Estimated by a model fitted to DFT

ML-predicted HSE gives the zirconium–arsenic complex (Zr(Si)–As(O)) in α-quartz silica [No. 154] a binding energy (positive if they attract) (As_O(+1) + Zr_Si(0) → As_O–Zr_Si(+1)) of 0.98 eV.
surrogate HSE gives Mg on Si's site next to a vacancy of Ge in zinc-blende SiGe [F-43m] (an ordered alloy) a binding energy (positive if they attract) (Mg_Si(-1) + v_Ge(0) → Mg_Si–v_Ge(-1)) of 1.71 eV.
surrogate HSE predicts that the carbon–sulfur complex (C(i)–S(O)) in monoclinic hafnium oxide [No. 14] (remark: shallow levels aren't counted) has a transition level above valence band (+4/+2) of 2.86 eV.
ML-r²SCAN predicts that migration of the Se(N)–V(N) pair in rock-salt zirconium nitride has a migration barrier of 3.87 eV.
ML-estimated HSE gives the magnesium–fluorine complex (Mg(Ga)–F(As)) in zinc-blende gallium arsenide [No. 216] (remark: shallow levels aren't counted) a transition level above valence band (0/-1) of 0.96 eV.
estimated r²SCAN gives Mg(i) migration in tetragonal tin monoxide (q = +2) a migration barrier of 0.66 eV.
ML-HSE gives the zinc–zinc complex (Zn(Ca)–Zn(Ca)) in CaF2 (calcium fluoride) [No. 225] a binding energy (positive if they attract) (Fermi level at the conduction band's bottom) of -0.64 eV.
surrogate HSE predicts that the iron–iron complex (Fe(i)–Fe(In)) in bixbyite indium oxide [No. 206] has a binding energy (positive if they attract) (Fermi level at mid-gap) of 0.61 eV.
ML-predicted HSE predicts that the manganese–indium complex (Mn(i)–In(Si)) in diamond cubic silicon [No. 227] has a binding energy (positive if they attract) (In_Si(-1) + Mn_i(+2) → In_Si–Mn_i(+1)) of 1.15 eV.
ML-predicted HSE gives the beryllium–beryllium complex (Be(In)–Be(Ga)) in InGaZnO4 (IGZO) [No. 10] (ordered mixed crystal) (remark: shallow levels aren't counted) a transition level above valence band (+2/+1) of 0.13 eV.
ML-predicted HSE gives interstitial C next to interstitial Li in 4H-SiC [P63mc] (remark: shallow levels aren't counted) a transition level below conduction band (+3/+2) of 2.93 eV.
ML-estimated HSE gives the oxygen–vacancy complex (O(i)–V(Zr)) in ordered Hf0.5Zr0.5O2 [No. 7] (ordered mixed crystal) a binding energy (positive if they attract) (v_Zr(-4) + O_i(0) → v_Zr–O_i(-4)) of 1.28 eV.